Learned estimates of DFT results (not simulated directly).

Compound, Symmetry, Functional, Phonon cut-off frequency ν_max [cm-1]
monoclinic BaLaGa₃S₇, "P2₁, #4", ML-r²SCAN, 428
monoclinic Sc₃GaO₆, "P2₁, #4", ML-r²SCAN, 742
monoclinic BaNi₂SnF₈, "P2/m, #10", ML-r²SCAN, 499
cubic CdGa₂O₄, "Fd-3m, #227", ML-r2SCAN+U, 674
cubic CrAg₄TeO₄, "P2₁3, #198", ML-r²SCAN, 827
orthorhombic K₂PtSe₂, "Immm, #71", ML-r²SCAN, 233
HoScO3, Pnma, ML-r²SCAN, 704
MnGa2IO8, Cmmm, ML-r2SCAN+U, 814
Ag3SbS3, R-3, ML-r2SCAN+rVV10, 299
monoclinic ScYAl₂O₆, "C2/c, #15", ML-r²SCAN, 906
trigonal Sc₂Y₃N₄, "P-3m1, #164", ML-r²SCAN, 555
tetragonal SrMnIn₃, "I-4m2, #119", ML-r²SCAN, 188
monoclinic AlMoW₃, "C2/m, #12", ML-r²SCAN, 356
SrPdZn4, Pmma, ML-r²SCAN, 209
spinel ZnCo₂S₄, -, ML-r²SCAN, 418
tetragonal Ag₃Co₄Al, "I4/mmm, #139", ML-r²SCAN, 312